Estimates, from a fitted model

# ML-estimated Debye temperature [K]; ML-estimated volume per atom [Å³/atom]; ML-estimated formation enthalpy [eV/atom]; ML-estimated bulk modulus [GPa]
cubic Co0.2Pd0.8 [Fm-3m]: 304 14.13 -0.03 186
YSB4: 728 11.01 -0.9 153
Ga2H: 300 15.60 0.02 46.0
Al3Si: 433 16.85 -0.02 79
ErInSiAg7Rh: 217 17.62 -0.24 104
Zn8.504Rh2.126Co2.34: 328 13.96 -0.26 120
TiRh2Sn: 343 15.32 -0.78 190
Rb3Pr3Ni3P4Se19: 185 26.5 -0.9 28.0